MgAl18V2Cr2S29 (space group C2)
functional: ML-r2SCAN
hole eff. mass: 12.0 m₀

Ca(001)/Sr-ended SrHfO₃(010) stack
functional: ML-r2SCAN+rVV10 with HSE06 band edges
Schottky barrier Φn: 0.97 eV